At the ML-r2SCAN+U and HSE06 level, Tl2Cr3CuW6O24 (space group P-1) shows a clamped-ion dielectric permittivity ε(∞) of 4.51.

According to ML-r2SCAN, RbAl3Cr2S8(SH)6 (space group R-3m) has a clamped-ion dielectric permittivity ε(∞) of 5.26.

According to ML-r2SCAN, Na4Si2S5 (space group P-1) has an optical dielectric constant calculated with r2SCAN of 3.87.

According to ML-HSE06, on the structure from r2SCAN+U, KMnMo2O8 (space group R3) has a clamped-ion dielectric permittivity ε(∞) of 3.32.

At the ML-HSE06 level, Sr2SiO4 (space group P21/c) shows a clamped-ion dielectric permittivity ε(∞) of 2.96.

At the ML-HSE06 level, NaGeO(AsO4) (space group P21/c) shows a clamped-ion dielectric permittivity ε(∞) of 3.08.

According to ML-r2SCAN, Dy2SiGeO7 (space group Pm) has an optical dielectric constant calculated with r2SCAN of 3.37.

According to ML-HSE06, Zn2Si8SnAs5P4 (space group R3m) has a clamped-ion dielectric permittivity ε(∞) of 10.3.

According to ML-r2SCAN, ordered Mg0.25Zn0.25Cd0.5Se (space group P21) has an optical dielectric constant calculated with r2SCAN of 5.69.

According to ML-r2SCAN and HSE06, Li3Ag2AuSc2Ga4O12 (space group C2/m) has a clamped-ion dielectric permittivity ε(∞) of 4.42.

At the ML-HSE06 level, Ca2OsH6 (space group Fm-3m) shows a clamped-ion dielectric permittivity ε(∞) of 4.13.

At the ML-HSE06 level, Sr5Ge4Ru7Se9S7 (space group C2) shows a clamped-ion dielectric permittivity ε(∞) of 9.6.

At the ML-r2SCAN level, Al2SiSeS4 (space group Imm2) shows an optical dielectric constant calculated with r2SCAN of 4.94.

According to ML-r2SCAN, ZrWTeO8 (space group P1) has a clamped-ion dielectric permittivity ε(∞) of 4.43.

According to ML-HSE06, Ga2Mo3O12 (space group Pbcn) has a clamped-ion dielectric permittivity ε(∞) of 3.06.

According to ML-r2SCAN, Rb5CuO2Te (space group P4/mmm) has an optical dielectric constant calculated with r2SCAN of 3.17.